# Properties predicted by machine learning for real and hypothetical materials

LaTaAlHfOx glass (La:Ta:Al:Hf = 48:27:17:8) was studied in ML-r²SCAN+rVV10 (remark: a learned potential made the glass), where its formation energy equals -3.52 eV/atom.
zinc yttrium oxide glass (Y/(Zn+Y) = 0.07) was studied in ML-r²SCAN+rVV10 (remark: a learned potential made the glass), where its formation energy equals -1.71 eV/atom.